Machine-learning estimates, not calculations

ML-HSE06 predicts that an extra Co atom between lattice sites next to the Ga-on-Ge substitution in germanium has an energy released by the reaction Ga_Ge(-1) + Co_i(+1) → Ga_Ge–Co_i(0) of 0.42 eV.
ML-predicted HSE06 predicts that La on Mo's site next to a vacancy of Mo in bulk 2H-MoS2 has a binding energy with the Fermi level at the conduction band's bottom of 0.76 eV.
ML-HSE06 gives As on C's site next to interstitial Mn in diamond (C) a binding energy for As_C(+1) + Mn_i(0) → As_C–Mn_i(+1) of 0.9 eV.
estimated HSE06 gives the nearest-neighbour pair of Au on the Si sublattice and an extra Co atom between lattice sites in silicon a complex binding energy for total charge +1 of 0.65 eV.
ML-predicted HSE06 gives a single Hf atom replacing O with Mn on the Zr sublattice as its nearest neighbour in HfZrO4 [Pc] (an ordered alloy) a binding energy (positive if they attract) (Hf_O(0) + Mn_Zr(-3) → Hf_O–Mn_Zr(-3)) of 2.05 eV.
ML-estimated HSE06 gives a nearest-neighbor pair of hafnium on the titanium site and a B_Ti substitution in anatase TiO2 a binding energy (Fermi level at the conduction band's bottom) of 0.1 eV.
estimated HSE06 predicts that Fe on the Ga sublattice in the first coordination shell of In at a site normally held by Ga in cubic GaSb has a binding energy at E_F = the conduction band's bottom of 0.01 eV.
ML-predicted HSE06 predicts that a nearest-neighbor pair of Zr at a Hf site and Se in place of one O atom in monoclinic HfO2 [P21/c] has a binding energy when E_F lies at the conduction band's bottom of 0.26 eV.
surrogate HSE06 predicts that Ta occupying one Zn site in the first coordination shell of a single Ga atom replacing O in B4 ZnO has a binding energy (attraction positive) for Ga_O(+1) + Ta_Zn(+3) → Ga_O–Ta_Zn(+4) of -0.58 eV.
estimated HSE06 predicts that the As_O-Hf_Si pair in low quartz (SiO2) has a binding energy (positive if they attract) (As_O(+3) + Hf_Si(0) + h⁺ → As_O–Hf_Si(+4)) of 3.16 eV.
ML-estimated HSE06 predicts that In on the Al sublattice next to the Sn-on-Al substitution in alpha-Al2O3 [R-3c] has an energy released by the reaction In_Al(0) + Sn_Al(-1) → In_Al–Sn_Al(-1) of 0.24 eV.
ML-HSE06 gives the Mg-on-B substitution next to Si substituting for B in cubic BAs [F-43m] a complex binding energy with E_F at mid-gap of 0.39 eV.
ML-predicted HSE06 predicts that As substituting for N adjacent to Mg at a site normally held by Al in wurtzite AlN has a pair binding energy for a Fermi level at the conduction band's bottom of -0.12 eV.
estimated HSE06 predicts that Cl on the O sublattice adjacent to As substituting for O in bixbyite Y2O3 has a binding energy of the pair in charge state 0 of 0.69 eV.
ML-estimated HSE06 predicts that a complex of a Be atom at an interstitial site and interstitial Co in bixbyite In2O3 has a pair binding energy at total charge +1 of -0.23 eV.
estimated HSE06 gives S replacing an As atom next to Ti at an Al site in zinc-blende AlAs [F-43m] a neutral complex dissociation energy of 1.07 eV.
estimated HSE06 predicts that K occupying one Ga site as a nearest neighbour of Ca occupying one Ga site in β-Ga2O3 has a defect-pair binding energy for Ca_Ga(0) + K_Ga(0) → Ca_Ga–K_Ga(0) of 0.98 eV.
surrogate HSE06 predicts that a complex of As on the Zr sublattice and Al on the Zr sublattice at nearest-neighbour separation in monoclinic ZrO2 [P21/c] has a binding energy (attraction positive) for Al_Zr(+1) + As_Zr(+1) → Al_Zr–As_Zr(+2) of 0.42 eV.
ML-predicted HSE06 predicts that a S_N substitution next to an extra, interstitial Mn atom in wurtzite GaN has a binding energy (positive if they attract) (between neutral defects) of -0.11 eV.
estimated HSE06 predicts that substitutional germanium on the indium sublattice paired with a tungsten atom occupying a gallium site in CuAu-I ordered InGaAs2 (an ordered alloy) has a fixed-charge binding energy (q = +2) of -0.28 eV.
estimated HSE06 gives the As-on-Zn substitution paired with a single Al atom replacing Zn at nearest-neighbour distance in ZnTe [F-43m] an association energy for Al_Zn(+1) + As_Zn(-1) → Al_Zn–As_Zn(0) of 0.52 eV.
ML-predicted HSE06 gives a nearest-neighbor pair of a Li interstitial and interstitial H in zinc-blende GaAs [F-43m] a fixed-charge binding energy (q = 0) of 0.8 eV.
ML-HSE06 gives C at a P site next to a V_Ga vacancy in zinc-blende GaP a fixed-charge binding energy for C_P(-1) + v_Ga(0) + 2 h⁺ → C_P–v_Ga(+1) of 1.45 eV.
estimated HSE06 predicts that a C atom at an interstitial site paired with a Li interstitial in litharge-type SnO has a binding energy (positive if they attract) (Fermi level at the conduction band's bottom) of 0.53 eV.
ML-estimated HSE06 gives the Be_Si-V_Si pair in SiGe, ordered as zinc blende (the real alloy is random) a binding energy with pair and constituents neutral of 1.04 eV.
ML-HSE06 gives a chlorine interstitial next to an extra, interstitial copper atom in 4H-SiC [P63mc] a reaction energy gain for Cl_i(-1) + Cu_i(-1) → Cl_i–Cu_i(-2) of 0.31 eV.
ML-HSE06 predicts that a complex of an I_O substitution and a missing cerium atom in fluorite CeO2 has a binding energy (positive if they attract) (between neutral defects) of 5.65 eV.
surrogate HSE06 predicts that S on O's site next to Zn on Sn's site in rutile SnO2 has a binding energy of the 0 complex of 2.7 eV.
surrogate HSE06 predicts that a nearest-neighbor pair of a Fe_i interstitial and Mn at a Sc site in cubic Sc2O3 has a binding energy in the neutral charge state of 2.27 eV.
surrogate HSE06 gives Te on the O sublattice and substitutional W on the In site side by side in InGaZnO4 [P2/m] (an ordered alloy) an energy released by the reaction Te_O(+2) + W_In(+3) → Te_O–W_In(+5) of -1.12 eV.
estimated HSE06 predicts that the C_S-Cr_i complex in bulk 2H-WS2 has an association energy for C_S(-1) + Cr_i(+1) → C_S–Cr_i(0) of 2.19 eV.
ML-HSE06 predicts that selenium replacing a phosphorus atom next to tantalum in place of one indium atom in zinc-blende InP has a pair binding energy (Se_P(+1) + Ta_In(+2) → Se_P–Ta_In(+3)) of -0.9 eV.